Learned estimates of DFT results for real and hypothetical materials (not calculations)

Mg₃AsN (space group P4/mbm) by ML-r²SCAN -> optical dielectric constant 8.5